Task: estimate the ML-r2SCAN+rVV10 result for amorphous Ge₄₈S₃₉Se₁₃ (remark: a learned potential made the glass).
Answer: Young's modulus E 31.6 GPa

Q: What does ML-r2SCAN with HSE06's shift give for amorphous S₃₃Sb₃₄Se₃₃ (remark: a learned potential made the glass; this method failed a lab check)?
A: The predicted optical band gap (Tauc) is 1.28 eV.

Q: What does ML-r2SCAN give for orthorhombic Hf₃La₅N₉ (space group Cmce, orthorhombic)?
A: The predicted band gap is 0.60 eV.

Q: What does ML-r2SCAN+rVV10 with HSE06 band edges give for Fm-3m Pd(100) on Cmc21 K2S3(010), fit 2 (remark: this method failed a lab check)?
A: The Schottky barrier height for electrons is 0.68 eV.

Task: estimate the ML-r2SCAN result for tetragonal LaLi₄Ge₂H₁₂F₃ (space group P4₂/mnm, tetragonal).
Answer: CBM effective mass 1.14 m_0

Q: What does ML-r2SCAN+rVV10 give for a (3 1 1) slab of orthorhombic Pt₃₅GeS₃₆ (space group Pmm2, orthorhombic) (from the bulk band edges)?
A: The ionization potential (IP) is 5.63 eV.

Task: estimate the ML-r2SCANh result for monoclinic U₈TeSe₇S₅O₃₅ (space group C2/c, monoclinic).
Answer: E_form -2.20 eV atom⁻¹

Q: What does ML-HSE06 give for AgFe4F14 (space group Pnnm)?
A: The E_form is -2.37 eV atom⁻¹.

Q: What does ML-r2SCAN give for a film of crystalline IrAl on a-ZrO₂ (remark: a learned potential made the glass; this method failed a lab check)?
A: The effective metal work function is 4.13 eV.

Q: What does ML-r2SCAN give for Pd on amorphous HfSiO4 with 7 O/nm² between them (remark: a learned potential made the glass; this method failed a lab check)?
A: The effective metal work function is 6.42 eV.

Q: What does ML-r2SCAN give for the (11-22) surface of Ba8Pt7ZrTe8O48 (space group P312)?
A: The ionization potential (IP) is 5.15 eV.

Q: What does ML-r2SCAN give for GaRhS3 (space group Pnma) (remark: without LO-TO splitting)?
A: The top zone-centre optical mode is 407 cm^-1.